Crystal & Symmetry & Functional & Estimated energy gap [eV] \\
\hline
(NO$_2$)$_8$(PLaF$_5$)(PF$_6$)$_7$ & Amm2 & ML-HSE06+D3 & 4.21 \\
EuAgAs & P6$_3$/mmc & ML-hybrid DFT (HSE06) & 0.00 \\
ordered Mg$_2$Hf$_{0.875}$Zr$_{0.125}$O$_4$ & C2/m & ML-HSE06 with spin-orbit coupling & 5.81 \\
AlTiCl$_6$ & P$\bar{3}$1m & ML-hybrid DFT (HSE06) & 2.80 \\
AgCo$_3$O$_4$ & Cmmm & ML-hybrid DFT (HSE06) & 1.83 \\
Tl$_4$Ag$_2$VPS$_8$ & C2 & ML-hybrid DFT (HSE06) & 1.63 \\
ScNiO$_3$ & R$\bar{3}$ & ML-hybrid DFT (HSE06) & 2.11 \\
NbMo$_3$O$_{11}$ & R3m & ML-hybrid DFT (HSE06) & 0.06 \\